Machine-learning estimates, not calculations

{"compound": "R-3m RbNdO2(10-14) on Fm-3m Rb2Se(110)", "method": "ML-estimated r2SCAN+rVV10", "W_sep [J/m²]": 0.41}
{"compound": "TmTl (110) with a TiAl₃ (112) overlayer", "method": "ML-estimated r2SCAN+rVV10", "W_sep [J/m²]": 2.24}
{"compound": "Mo (110) with a ScGe₂ (021) overlayer", "method": "ML-estimated r2SCAN+rVV10", "W_sep [J/m²]": 3.49}
{"compound": "BaSiO₃ (001) with a CdO (100) overlayer", "method": "ML-estimated r2SCAN+rVV10", "W_sep [J/m²]": 0.67}
{"compound": "Sc (0001) in contact with Y-terminated YB₂ (11−21) (aluminium diboride structure)", "method": "ML-estimated r2SCAN+rVV10", "remark": "this method has passed no lab check, and failed one on pairs that react", "W_sep [J/m²]": 2.07}
{"compound": "Dy₂O₃ (110) with a Nb₃Sn (110) overlayer", "method": "ML-estimated r2SCAN+rVV10", "remark": "this method failed a lab check: work of separation", "W_sep [J/m²]": 2.33}
{"compound": "CdSiAs₂ (101) with a ZnTe (100) overlayer", "method": "ML-estimated r2SCAN+rVV10", "W_sep [J/m²]": 0.52}
{"compound": "CuZn(110) on HfN(001) (rock salt structure)", "method": "ML-estimated r2SCAN+rVV10", "remark": "this method has passed no lab check, and failed one on pairs that react", "W_sep [J/m²]": 2.49}
{"compound": "AgMg (110) in contact with CaSnO₃ (001) (orthorhombic perovskite structure)", "method": "ML-estimated r2SCAN+rVV10", "remark": "this method failed a lab check: a work of adhesion's change between two substrates", "W_sep [J/m²]": 1.8}
{"compound": "K₃P (10-10) with a BaAg₅ (0001) overlayer", "method": "ML-estimated r2SCAN+rVV10", "remark": "this method failed a lab check: work of separation", "W_sep [J/m²]": 0.79}
{"compound": "Fd-3m YRh2(110) on R-3c LaAlO3(10-14)", "method": "ML-estimated r2SCAN+rVV10", "remark": "this method failed a lab check: work of separation", "W_sep [J/m²]": 1.88}
{"compound": "Pm-3m Ni3Si(100) on Fm-3m AgCl(100)", "method": "ML-estimated r2SCAN+rVV10", "remark": "this method failed a lab check: work of separation", "W_sep [J/m²]": 1.71}
{"compound": "CaF₂ (111) with a Pd (100) overlayer", "method": "ML-estimated r2SCAN+rVV10", "remark": "this method failed a lab check: work of separation", "W_sep [J/m²]": 0.52}
{"compound": "Fm-3m Pb(100) on F-43m BeSe(100)", "method": "ML-estimated r2SCAN+rVV10", "remark": "this method failed a lab check: work of separation", "W_sep [J/m²]": 0.56}
{"compound": "MgTi₂O₅ (001) with a WTe₂ (001) overlayer", "method": "ML-estimated r2SCAN+rVV10", "remark": "this method failed a lab check: work of separation", "W_sep [J/m²]": 0.3}
{"compound": "Cs₂O (0001) with a Ba₂ZnSb₂ (010) overlayer", "method": "ML-estimated r2SCAN+rVV10", "W_sep [J/m²]": 0.22}
{"compound": "Si₂N₂O (110) with a Nb₂B₃ (010) overlayer", "method": "ML-estimated r2SCAN+rVV10", "remark": "this method failed a lab check: work of separation", "W_sep [J/m²]": 2.62}
{"compound": "R-3m Bi(0001) on Pm-3m Ba3SnO(111)", "method": "ML-estimated r2SCAN+rVV10", "W_sep [J/m²]": 0.99}
{"compound": "Bi₂O₂S (110) with a SrZnO₂ (100) overlayer", "method": "ML-estimated r2SCAN+rVV10", "W_sep [J/m²]": 0.66}
{"compound": "Sr (111) in contact with WO₂ (111) (tugarinovite structure)", "method": "ML-estimated r2SCAN+rVV10", "remark": "this method has passed no lab check, and failed one on pairs that react", "W_sep [J/m²]": 1.8}
{"compound": "TiB₂ (0001) with a RuAl (100) overlayer", "method": "ML-estimated r2SCAN+rVV10", "W_sep [J/m²]": 6.62}
{"compound": "ThCl₄ (101) with a CoPt (100) overlayer", "method": "ML-estimated r2SCAN+rVV10", "remark": "this method failed a lab check: work of separation", "W_sep [J/m²]": 1.08}
{"compound": "Ti₃SiC₂ (10-12) with a WSi₂ (001) overlayer", "method": "ML-estimated r2SCAN+rVV10", "W_sep [J/m²]": 3.26}
{"compound": "Fm-3m Ca(111) on Im-3m Nb(100)", "method": "ML-estimated r2SCAN+rVV10", "W_sep [J/m²]": 1.88}
{"compound": "SrAl₄O₇ (100) with a Cu (100) overlayer", "method": "ML-estimated r2SCAN+rVV10", "remark": "this method failed a lab check: work of separation", "W_sep [J/m²]": 0.75}
{"compound": "Sc₂C (01-11) with a Zr (10-11) overlayer", "method": "ML-estimated r2SCAN+rVV10", "W_sep [J/m²]": 2.7}
{"compound": "Sr₃SnO (100) with a PdCu₃ (100) overlayer", "method": "ML-estimated r2SCAN+rVV10", "W_sep [J/m²]": 2.15}
{"compound": "Immm V3B4(001) on P63/m Si3N4(10-10)", "method": "ML-estimated r2SCAN+rVV10", "remark": "this method failed a lab check: work of separation", "W_sep [J/m²]": 3.54}
{"compound": "LaMg₃ (110) with a Nb₃Sn (110) overlayer", "method": "ML-estimated r2SCAN+rVV10", "W_sep [J/m²]": 2.83}
{"compound": "TaO₂ (100) with a TmAu (111) overlayer", "method": "ML-estimated r2SCAN+rVV10", "W_sep [J/m²]": 1.93}
{"compound": "Pnma Ru4Si3(001) on P63/mmc Dy(10-10)", "method": "ML-estimated r2SCAN+rVV10", "W_sep [J/m²]": 3.85}
{"compound": "P63/mmc Dy(10-10) on P-3m1 SrMg2N2(10-11)", "method": "ML-estimated r2SCAN+rVV10", "remark": "this method failed a lab check: work of separation", "W_sep [J/m²]": 1.44}